Machine-learning estimates, not calculations

I on N's site next to a vacancy of Ga in wurtzite GaN in P63mc was studied in ML-estimated HSE (remark: shallow levels aren't counted), where its charge-state transition level (+2/+1) referenced to the VBM equals 0.57 eV.
Within ML-HSE, a complex of Mg incorporated on the Ge sublattice and a Ge vacancy (MgGe–VGe) in zinc-blende Si0.5Ge0.5 in F-43m (modeled as an ordered alloy) is found to have a binding energy of the complex (neutral defects, positive if bound) of 1.47 eV.
Within ML-estimated HSE, a complex of Na incorporated on the Ga sublattice and Sb incorporated on the Ga sublattice (NaGa–SbGa) in zinc-blende gallium phosphide in F-43m (remark: shallow levels aren't counted) is found to have a charge-state transition level (+1/0) referenced to the VBM of 0.06 eV.
A complex of F incorporated on the O sublattice and a Na interstitial (F_O–Na_i) in bromellite (beryllium oxide) was studied in estimated HSE, where its binding energy of the complex (F_O (q = +1) + Na_i (q = +1) → (F_O-Na_i) (q = +2), positive if bound) equals -0.93 eV.
Within surrogate HSE, migration of the Pt interstitial in calcium fluoride in Fm-3m (fluorite-type, doubly positive) is found to have a migration barrier of 2.11 eV.
A complex of a Na interstitial and a Ni interstitial (Na_i–Ni_i) in cubic yttrium oxide was studied in ML-estimated HSE, where its binding energy of the complex (Na_i (q = +1) + Ni_i (q = 0) → (Na_i-Ni_i) (q = +1), positive if bound) equals 0.13 eV.
Within ML-HSE, a complex of As incorporated on the B sublattice and O incorporated on the N sublattice (AsB–ON) in h-boron nitride is found to have a binding energy of the complex (neutral defects, positive if bound) of 2.14 eV.
Within surrogate HSE, a complex of substitutional P and a Fe interstitial (P_C–Fe_i) in cubic diamond (carbon) is found to have a binding energy of the complex (P_C (q = 0) + Fe_i (q = 0) → (P_C-Fe_i) (q = 0), positive if bound) of 1.75 eV.
Vacancy-mediated Sb diffusion on the Ti sublattice in titanium dioxide in I4_1/amd (anatase, triply negative) was studied in surrogate HSE, where its migration barrier equals 2.66 eV.
Within surrogate HSE, a complex of C incorporated on the Si sublattice and Nb incorporated on the Si sublattice (CSi–NbSi) in α-quartz silica is found to have a binding energy of the complex (C_Si (q = 0) + Nb_Si (q = -1) + e⁻ → (C_Si-Nb_Si) (q = -2), positive if bound) of 1.61 eV.
Within estimated HSE, a complex of substitutional B and a Ni interstitial (B_Ge–Ni_i) in diamond-cubic germanium in Fd-3m (remark: shallow levels aren't counted) is found to have a charge-state transition level (0/-1) referenced to the VBM of 0.12 eV.
Ru migration by the interstitial mechanism in ZnO in P63mc (wurtzite, charge +3) was studied in ML-predicted HSE, where its migration barrier equals 1.34 eV.